yeah Mg0.77Al0.23B2 has an ML-estimated bulk modulus of 150 GPa